Properties predicted by machine learning for known or invented materials (not calculations).

Compound & Functional & Remark & W_adh (upper limit 2 × metal surface energy) [J/m²] \\
\hline
Si2N2O(010)/Co(0001) interface & ML-r2SCAN+rVV10 & this method failed a lab check & 2.3 \\
K(110) on TiC(110) (rock salt structure) & ML-r2SCAN+rVV10 & this method failed a lab check & 0.26 \\
ZnWO4(010)/V(110) interface & ML-r2SCAN+rVV10 & this method failed a lab check & 2.5 \\
Ag(001) on Li3PO4(010) (lithiophosphate structure) & ML-r2SCAN+rVV10 & this method failed a lab check & 0.49 \\
VSi2(0001)/W(110) interface & ML-r2SCAN+rVV10 & this method failed a lab check & 5 \\
Ta2O5(110)/TiN(001) interface & ML-r2SCAN+rVV10 & this method failed a lab check & 1.3 \\
Si-terminated W5Si3(110)/La(111) interface & ML-r2SCAN+rVV10 & this method failed a lab check & 1.7 \\
TiAl-terminated Ti3AlC(001)/TiN(001) interface & ML-r2SCAN+rVV10 & this method failed a lab check & 2.0 \\
Al(111) on LaAlO3(10−10) (rhombohedral perovskite structure) & ML-r2SCAN+rVV10 & this method failed a lab check & 1.0 \\
Sc-terminated ScB2(11−21)/Ag(111) interface & ML-r2SCAN+rVV10 & this method failed a lab check & 1.8 \\
GaPO4(01−12)/RuAl(110) interface & ML-r2SCAN+rVV10 & this method failed a lab check & 1.2 \\
NbN(001)/Ba(110) interface & ML-r2SCAN+rVV10 & this method failed a lab check & 0.8 \\